These calculated values have been blurred a little, so none is exact

Crystal	System	Theory	Remark	Result
HfO2	La on interstitial sites with charge +3, polar orthorhombic	approximate r2SCAN	In r2SCAN a form with the displaced host atom further from the guest, or the host further rearranged, lies up to 0.3 eV below the lowest compact form; The r2SCAN search in 96 sites also met a path whose top is at only about 2.9 eV	migration enthalpy (along [0 0 1]) 3.13 eV
Hf0.5Zr0.5O2 in hafnia's polar orthorhombic form, with Hf and Zr in alternate (001) planes	Br atom at an interstitial site in charge state +1	approximate r2SCAN	-	migration barrier (along [0 0 1]) 1.09 eV